Sr3GeTe4 (space group Pmn21) was studied in ML-r²SCAN+rVV10 (remark: without LO-TO splitting), where its highest-frequency Γ mode without LO–TO splitting equals 152 cm⁻¹.

Within ML-r²SCAN+rVV10, EuI2 (space group Pbca) is found to have an effective mass of electrons of 1.03 m0.